Estimates, from a fitted model

# ML-estimated bulk modulus [GPa]
Mg0.04Zn0.96Se: 63
VCl: 34.9
S12 Si5 Tl4: 19.2
O4 Ru1: 12.2
N6 Nd3 V2 [No. 139]: 165
Ni0.097Sb2Pt0.873: 146
Bi1 N1: 76
Al2 Mg3 O12 Zr3: 163
Na6 Nd1 P3 S12: 24.9
MgFe3.98ZnIn0.02O8: 177
Eu1 Mg1 Rh1: 58
Ga1 Ta1: 187